Q: What does ML-r2SCAN+U give for Ni4MnV3(PO4)4(OH)F3 (space group P1)?
A: The bulk modulus is 117 GPa.